Approximate values from a learned model for possibly hypothetical materials (not calculations).

[ML-r²SCAN with HSE06's shift] amorphous B47Co35Ti18 oxide (remark: a learned potential made the glass; this method failed a lab check): estimated E_Tauc = 4.1 eV
[ML-r²SCAN with HSE06's shift] a-CaO-SiO2 (41 mol% SiO2, balance CaO) (remark: a learned potential made the glass; this method failed a lab check): estimated E_Tauc = 6.0 eV
[ML-r²SCAN with HSE06's shift] a-Si0.85B0.15O1.7N0.15 (remark: a learned potential made the glass; this method failed a lab check): estimated E_Tauc = 6.8 eV
[ML-r²SCAN with HSE06's shift] amorphous Al50In39Zr11 oxide (remark: a learned potential made the glass; this method failed a lab check): estimated E_Tauc = 3.7 eV
[ML-r²SCAN with HSE06's shift] amorphous Ge81Ca19 oxynitride with 77% N (remark: a learned potential made the glass; this method failed a lab check): estimated E_Tauc = 3.3 eV
[ML-r²SCAN with HSE06's shift] a-Ge39As32Te29 (remark: a learned potential made the glass; this method failed a lab check): estimated E_Tauc = 0.4 eV
[ML-r²SCAN with HSE06's shift] a-Al2O3-SrO-HfO2-La2O3 (28.9 mol% HfO2, 24.3 mol% Al2O3 and 7.2 mol% La2O3, balance SrO) (remark: a learned potential made the glass; this method failed a lab check): estimated E_Tauc = 5.6 eV
[ML-r²SCAN with HSE06's shift] a-HfO2-ZrO2-BaO (40 mol% ZrO2 and 7 mol% BaO, balance HfO2) (remark: a learned potential made the glass; this method failed a lab check): estimated E_Tauc = 5.3 eV
[ML-r²SCAN with HSE06's shift] a-Se70Al19Te11 (remark: a learned potential made the glass; this method failed a lab check): estimated E_Tauc = 1.2 eV
[ML-r²SCAN with HSE06's shift] a-Y2O3-ZrO2-Lu2O3-TiO2 (37.6 mol% ZrO2, 12 mol% TiO2 and 6 mol% Lu2O3, balance Y2O3) (remark: a learned potential made the glass; this method failed a lab check): estimated E_Tauc = 4.7 eV
[ML-r²SCAN with HSE06's shift] a-Si0.9Hf0.1O2 (remark: a learned potential made the glass; this method failed a lab check): estimated E_Tauc = 6.7 eV
[ML-r²SCAN with HSE06's shift] amorphous Sb9Se83Te8 (remark: a learned potential made the glass; this method failed a lab check): estimated E_Tauc = 1.1 eV
[ML-r²SCAN with HSE06's shift] a-S41Te32Ge27 (remark: a learned potential made the glass; this method failed a lab check): estimated E_Tauc = 1.0 eV
[ML-r²SCAN with HSE06's shift] amorphous Si77Y17Zn6 oxide (remark: a learned potential made the glass; this method failed a lab check): estimated E_Tauc = 6.4 eV
[ML-r²SCAN with HSE06's shift] amorphous Bi88Al12 oxynitride with 44% N (remark: a learned potential made the glass; this method failed a lab check): estimated E_Tauc = 2.2 eV
[ML-r²SCAN with HSE06's shift] a-WO3-Ta2O5-La2O3 (22.8 mol% Ta2O5 and 15.2 mol% La2O3, balance WO3) (remark: a learned potential made the glass; this method failed a lab check): estimated E_Tauc = 4.3 eV
[ML-r²SCAN with HSE06's shift] amorphous As12Ge10Sb8Se70 (remark: a learned potential made the glass; this method failed a lab check): estimated E_Tauc = 1.6 eV
[ML-r²SCAN with HSE06's shift] a-Ta2O5-HfO2 (45 mol% HfO2, balance Ta2O5) (remark: a learned potential made the glass; this method failed a lab check): estimated E_Tauc = 4.7 eV
[ML-r²SCAN with HSE06's shift] a-TiO2-SrO-Al2O3-ZrO2 (22 mol% SrO, 7.3 mol% ZrO2 and 4.7 mol% Al2O3, balance TiO2) (remark: a learned potential made the glass; this method failed a lab check): estimated E_Tauc = 4.3 eV
[ML-r²SCAN with HSE06's shift] a-Ta2O5-PbO (41.8 mol% Ta2O5, balance PbO) (remark: a learned potential made the glass; this method failed a lab check): estimated E_Tauc = 4.1 eV
[ML-r²SCAN with HSE06's shift] amorphous Ni61Bi21Si18 oxide (remark: a learned potential made the glass; this method failed a lab check): estimated E_Tauc = 3.8 eV
[ML-r²SCAN with HSE06's shift] a-Sb57Se19Te16In8 (remark: a learned potential made the glass; this method failed a lab check): estimated E_Tauc = 0.3 eV
[ML-r²SCAN with HSE06's shift] amorphous SrO/Al2O3-doped SiO2 (7.2 mol% SrO and 2.6 mol% Al2O3) (remark: a learned potential made the glass; this method failed a lab check): estimated E_Tauc = 7.1 eV
[ML-r²SCAN with HSE06's shift] amorphous Ni69Te31 oxynitride with 32% N (remark: a learned potential made the glass; this method failed a lab check): estimated E_Tauc = 2.8 eV